Machine-learning estimates, not calculations

crystal; functional; remark; result
Pd₂Ge(112̄1) on top of Te(101̄0); ML-r2SCAN+rVV10; this method failed a lab check: work of separation; work per unit area to separate the interface into two free surfaces 1.06 J/m²
SrS(100) on top of SrSi₆N₈(100); ML-r2SCAN+rVV10; -; work per unit area to separate the interface into two free surfaces 0.7 J/m²
Ir(111) on WO2(100) (tugarinovite structure); ML-r2SCAN+rVV10; this method has passed no lab check, and failed one on pairs that react; reversible work per unit area to separate the interface into two free surfaces 2.04 J/m²
Pnnm Pd2B(101) on R-3c PrAlO3(10-14); ML-r2SCAN+rVV10; this method failed a lab check: work of separation; work per unit area to separate the interface into two free surfaces 1.15 J/m²
Pm-3m Cu3Au(111) on Pm-3m YZn(111); ML-r2SCAN+rVV10; -; work per unit area to separate the interface into two free surfaces 3.25 J/m²
Zn(0001) on top of Nb₃Se₄(101̄0); ML-r2SCAN+rVV10; -; work per unit area to separate the interface into two free surfaces 1.22 J/m²
Sc(0001) on Nb₂O₅(110); ML-r2SCAN+rVV10; this method failed a lab check: a work of adhesion's change between two substrates; reversible work per unit area to separate the interface into two free surfaces 3.75 J/m²
AgScO₂(011̄2) on top of YF₃(010); ML-r2SCAN+rVV10; -; work per unit area to separate the interface into two free surfaces 0.91 J/m²
I41/amd Mo2N(101) on I-43m Ca4Al6O13(100); ML-r2SCAN+rVV10; this method failed a lab check: work of separation; work per unit area to separate the interface into two free surfaces 1.17 J/m²
Ag₂BaS₂(0001) on top of Si(110); ML-r2SCAN+rVV10; -; work per unit area to separate the interface into two free surfaces 1.16 J/m²
NbO(100) on top of Ac(100); ML-r2SCAN+rVV10; -; work per unit area to separate the interface into two free surfaces 2.35 J/m²
Pnma ZrGe(001) on Fm-3m SrF2(111); ML-r2SCAN+rVV10; this method failed a lab check: work of separation; work per unit area to separate the interface into two free surfaces 0.87 J/m²